Rough figures, taken from calculations and perturbed at random

[approximate DFT-HSE06] ferroelectric orthorhombic HfO2, Y-Ta pair (YHf–TaHf): pair binding energy for neutral pair from neutral constituents (positive means attraction) = 4.2 eV
[approximate DFT-HSE06] BN [F-43m], vacancy of N next to interstitial H (remark: v_N–H_i can rearrange into a lower defect; v_N can rearrange into a lower defect): pair binding energy for V_N[1+] + H_i[1-] ⇌ (V_N–H_i)[0] (positive means attraction) = 4.59 eV
[approximate DFT-HSE06] diamond cubic Si, Cl-S pair (Cl_i–S_Si): pair binding energy for Fermi level at the valence band maximum (positive means attraction) = 1.12 eV
[approximate DFT-HSE06] orthorhombic Si2N2O [Cmc21, no. 36], H-B pair (H_i–B_Si): pair binding energy for B_Si[1-] + H_i[1+] ⇌ (B_Si–H_i)[0] (positive means attraction) = 1.84 eV
[approximate DFT-HSE06] alpha-Al2O3 [R-3c], C on O's site next to F on O's site: pair binding energy for C_O[0] + F_O[1+] ⇌ (C_O–F_O)[1+] (positive means attraction) = 0.28 eV
[approximate DFT-HSE06] 2H-WSe2 [P63/mmc], O on Se's site next to interstitial H: pair binding energy for neutral pair from neutral constituents (positive means attraction) = 0.5 eV
[approximate DFT-HSE06] α-BeO, Li-F pair (LiBe–FO): pair binding energy for F_O[1+] + Li_Be[1-] ⇌ (F_O–Li_Be)[0] (positive means attraction) = 1.27 eV
[approximate DFT-HSE06] zinc blende SiGe [F-43m, no. 216], H-P pair (H_i–P_Si), an ordered alloy (remark: P_Si(+1) can rearrange into a lower defect): pair binding energy for neutral pair from neutral constituents (positive means attraction) = 1.39 eV
[approximate DFT-HSE06] cubic CaF2 [Fm-3m, no. 225], H-F pair (H_i–F_i): pair binding energy for neutral pair from neutral constituents (positive means attraction) = 5.94 eV
[approximate DFT-HSE06] monoclinic Ga2O3, F-Be pair (FO–BeGa): pair binding energy for Be_Ga[1-] + F_O[1+] ⇌ (Be_Ga–F_O)[0] (positive means attraction) = 1.25 eV
[approximate DFT-HSE06] hexagonal La2O3 [P-3m1], vacancy of O next to a vacancy of O: pair binding energy for V_O[1+] + V_O[2+] ⇌ (V_O–V_O)[3+] (positive means attraction) = -0.47 eV
[approximate DFT-HSE06] alpha-quartz SiO2 [P3221], Hf on Si's site next to Hf on Si's site: pair binding energy for Fermi level in the middle of the gap (positive means attraction) = -0.48 eV